Estimated by a model fitted to DFT

* monoclinic HfO2, Mn on the Hf sublattice as a nearest neighbour of Cu occupying one Hf site: ML-predicted HSE06 (remark: shallow levels aren't counted) transition level above valence band (-3/-4) 3.29 eV
* Hf0.5Zr0.5O2 in hafnia's polar orthorhombic form, with Hf and Zr in alternate (001) planes, nearest-neighbour pair of one K atom in an interstitial position and As on the O sublattice: ML-HSE06 (remark: shallow levels aren't counted) 0/-2 ionization level above the VBM 5.34 eV